{"formula": "Mg3Ce2TiN6", "sg": "C2/m", "xc": "ML-r2SCAN", "formation energy from the elements [eV per atom]": -1.3}